amorphous Ge38Sb11Se40Te11 / ML-hybrid DFT (HSE06) (remark: a learned potential made the glass) / predicted band gap Eg excluding band-tail states 1.6 eV
a-ZrO₂–TeO₂ (86 mol% ZrO₂, 14 mol% TeO₂) / ML-r2SCAN+rVV10 (remark: a learned potential made the glass) / modulus of elasticity 119 GPa
NaSb₂O₄(PO₄) (P2₁2₁2₁) / ML-DFT (r2SCAN) / CBM effective mass 0.5 m_0
CuPd(110) on Mo2C(111) (ζ-Fe2N structure) / ML-r2SCAN+rVV10 (remark: this method failed a lab check) / interfacial cleavage energy 3.4 J/m2
a-Al₂O₃–Y₂O₃–HfO₂ (44.4 mol% Al₂O₃, 26.5 mol% Y₂O₃, 29.1 mol% HfO₂) / ML-r2SCAN+rVV10 (remark: a learned potential made the glass) / per-atom formation energy -3.5 eV per atom
HgZnGaS₃ (Cm), Mg_{Zn} center, Δμ at the growth limit of lowest defect ΔHf / ML-r2SCAN with HSE06 band edges (remark: further charges may be stable) / formation energy ΔEf with the Fermi level at the center of the bandgap 0.0 eV
BaLa4Ag5 (P4/mmm), (113) surface / ML-DFT (r2SCAN) / work function 2.8 eV
Co2YTe (P-6m2) / ML-r2SCAN, quasi-harmonic to first order / mean linear thermal expansion coefficient at 300 K from r2SCAN 13 ppm/K
HfMn2O6 (C2/m), (100) surface, from the bulk band edges / ML-hybrid DFT (HSE06) / ionization potential 8.6 eV
P42/mnm ZnF2(110) on C2/m MgV2O6(001) / ML-r2SCAN+rVV10 (remark: this method failed a lab check) / work of separation (WoS) 0.8 J/m2
CaGa₂O₄ (P2₁) / ML-DFT (r2SCAN) / electronic part of the relative permittivity (εel) 3.2
YbFe₂F₆ (P4₂/mnm) / ML-hybrid DFT (HSE06) / predicted band-gap energy 0.5 eV
YCo3S6 (P21/m), (10-2) surface, from the bulk band edges / ML-hybrid DFT (HSE06) / ionization potential 6.0 eV
ordered Cs₀.₅Na₀.₅CaP (P3̄m1) / ML-DFT (r2SCAN) / CBM effective mass 0.6 m_0
Pr7CrNb8O32 (C2) / ML-DFT (r2SCAN) / CBM effective mass 6 m_0
AlGaN₂(0001̄)/ZrAl₃ interface / ML-DFT (r2SCAN) / interfacial energy 0.5 J/m2